Surrogate-model predictions

| Formula | Theory | Remark | Work of separation [J/m²] |
|---|---|---|---|
| TiC(100) on TlI(111) | ML-r2SCAN+rVV10 | this method failed a lab check: work of separation | 0.47 |
| InTe(111) on ScGe2(021) | ML-r2SCAN+rVV10 | - | 1.16 |
| NdB3O6(10-1) on Si3Ge(110) [diamond structure (100)] | ML-r2SCAN+rVV10 | - | 0.59 |
| Pnma ZrPtGe(001) on Fm-3m YSe(100) | ML-r2SCAN+rVV10 | - | 2.04 |
| Pna21 ZnGeN2(010) on Pnma CaMnO3(010) | ML-r2SCAN+rVV10 | - | 2.92 |
| Fm-3m Rh(110) on Cmce KO(110) | ML-r2SCAN+rVV10 | this method failed a lab check: work of separation | 1.45 |
| P-4m2 CdZnTe2(100) [zincblende (110)] on P42/mnm MgF2(110) | ML-r2SCAN+rVV10 | - | 0.52 |
| Fe4N(100) on Ti2AlN(0001) | ML-r2SCAN+rVV10 | - | 5.04 |
| P3121 GeO2(10-11) on Fm-3m CsH(100) | ML-r2SCAN+rVV10 | - | 0.96 |
| Sn(100) on SiC(110) [F-43m] | ML-r2SCAN+rVV10 | this method failed a lab check: work of separation | 1.76 |
| ZrGe(110) on CaZn2As2(10-11) | ML-r2SCAN+rVV10 | this method failed a lab check: work of separation | 1 |
| Fd-3m TiW(110) [bcc (110)] on Pnma La2TiO5(001) | ML-r2SCAN+rVV10 | this method failed a lab check: work of separation | 2.33 |
| RhSi(001) with an Ir(111) overlayer | ML-r2SCAN+rVV10 | this method has passed no lab check, and failed one on pairs that react | 3.67 |
| NdHg(111) on PbO(100) | ML-r2SCAN+rVV10 | this method failed a lab check: work of separation | 0.89 |
| NbAu2(10-11) on Pa(110) | ML-r2SCAN+rVV10 | - | 3.74 |
| Ag(110) on NiSi2(110) | ML-r2SCAN+rVV10 | - | 1.82 |
| P6222 NbSi2(0001) on Pnma TiB(210) | ML-r2SCAN+rVV10 | - | 4.5 |
| VB2(10-12) on BaHCl(001) | ML-r2SCAN+rVV10 | this method failed a lab check: work of separation | 0.8 |
| C2/m AlNbO4(001) on Pnma SnSe(100) | ML-r2SCAN+rVV10 | - | 0.32 |
| P63/mmc Hf(0001) on Im-3m Mo(100) | ML-r2SCAN+rVV10 | - | 4.96 |
| Re-terminated ReB2(0001) with an Al3Sc(111) overlayer | ML-r2SCAN+rVV10 | this method has passed no lab check, and failed one on pairs that react | 4.24 |
| MgCu2(100) on PbTe(100) | ML-r2SCAN+rVV10 | this method failed a lab check: work of separation | 1.18 |
| CoGa(110) on SrIn2P2(0001) | ML-r2SCAN+rVV10 | this method failed a lab check: work of separation | 2.12 |
| RuO2(101) on Tc(10-10) | ML-r2SCAN+rVV10 | - | 3.89 |
| WC(11-20) on ScAl3N4(010) [wurtzite (11-20)] | ML-r2SCAN+rVV10 | this method failed a lab check: work of separation | 2.76 |
| ScPd3(111) on Os(10-11) | ML-r2SCAN+rVV10 | - | 4.69 |
| As2S3(010) on Na2Te(110) | ML-r2SCAN+rVV10 | - | 0.29 |
| P63/mmc MnAs(10-10) on P6/mmm ZrB2(10-11) | ML-r2SCAN+rVV10 | - | 2.07 |
| ScB2(0001) on AlInAs2(112) [zincblende (110)] | ML-r2SCAN+rVV10 | this method failed a lab check: work of separation | 2.32 |
| I4/mcm W2B(101) on Pm-3m TmMg(100) | ML-r2SCAN+rVV10 | - | 3.78 |
| I41/amd Mo2N(101) on P-3m1 Ho2O2Se(0001) | ML-r2SCAN+rVV10 | this method failed a lab check: work of separation | 2.24 |
| AuZn(110) on SrSe(100) | ML-r2SCAN+rVV10 | this method failed a lab check: work of separation | 0.8 |